Rough figures, taken from calculations and perturbed at random

## tetragonal SrTiO3 (I4/mcm), Sc_Ti-Sc_Ti complex
approximate HSE06 results
remark: sensitive to the host's soft mode; the perfect host can distort, which the reference lacks
pair binding energy (Sc_Ti(-1) + Sc_Ti(-1) → Sc_Ti–Sc_Ti(-2)): -0.41 eV